ML-DFT (r2SCAN) predicts that Sr3MoN4 (Pmn21) has a hole mass of 2.61 m_e.

ML-r²SCAN+U gives BaCoRhO6 (P1) a hole mass of 6.4 m_e.

ML-DFT (r2SCAN) gives O2RaSr (P4/mmm) a hole mass of 0.97 m_e.

ML-r²SCAN+rVV10 gives Rb2NaLuBr6 (Fm-3m) a hole mass of 1.65 m_e.

ML-r²SCAN+rVV10 gives SiPF7 (Cmce) a hole mass of 6.8 m_e.

ML-r²SCAN+rVV10 gives CsMgSe3Tm (Cmcm) a hole mass of 0.91 m_e.

ML-DFT (r2SCAN) predicts that Ba2PtHfO6 (I-42m) has a hole mass of 2.62 m_e.

ML-DFT (r2SCAN) predicts that Ba4O27Sr8V6 (P42/mnm) has a hole mass of 11.5 m_e.